Estimates, from a fitted model

Columns: ML-estimated refractive index; ML-estimated thermal conductivity λ [W/(cm K)]
Nb3.2V0.8NiO11 (space group R3): 2.37 0.021
V2MgCs3BrO6: 1.78 0.010
TiPr2LiPO8: 1.97 0.016
KAlH2CO5: 1.54 0.019
Mg2SbRhN4: 2.78 0.12
PtAg2F6: 1.75 0.009
SrCu(CO3)2: 1.72 0.024
BaMg2V2S8: 2.54 0.010
(NH4)2Ca2(CrO4)3: 1.75 0.015
GeC (germanium carbide): 2.77 5.4
N2H8Zn2Cr3Se12: 2.66 0.011
SbAgCl6: 1.90 0.0066
Sn2La2Se2O5: 2.38 0.031
SnCaSi2O7: 1.70 0.038
CdTiRb3Br9: 1.89 0.0037
In2Cl4O: 1.78 0.013